Approximate values from a learned model for possibly hypothetical materials:

We ran ML-r²SCAN+rVV10 on a Cu(111) coating on YVO4(100) (remark: this method failed a lab check) and found that its Young–Dupré contact angle is 127 degrees.
When Li5BiSe4 in P21/m is calculated with ML-DD-r²SCANH with spin-orbit coupling, the Eg^dir − Eg (DD-r2SCANH) is 0.10 eV.
When Y12Ni6Mg in P4mm is calculated with ML-r2SCAN meta-GGA, the energy by which FM order is favored over the best competing order is 2 meV per magnetic atom.
We ran ML-r²SCAN+rVV10 on Si3BN5 in P63/mmc and found that its cohesive energy is 6.1 eV atom⁻¹.
When tellurium disulfide in No. 1 is calculated with ML-r²SCAN+rVV10 shifted to the HSE06 gap, the optical birefringence at 589 nm is 0.8.
When TeCeCO in No. 160 is calculated with ML-r2SCAN meta-GGA, the localised surface plasmon Q factor (−ε1/ε2) for 633 nm light is 0.1.
When MgTaIr2 in No. 139 is calculated with ML-r2SCAN meta-GGA, the second-order elastic constant C11 is 353 GPa.
When Y12CrSn2Bi2Au in Immm is calculated with ML-r²SCAN+rVV10, the spin polarization at the Fermi level is 2 %.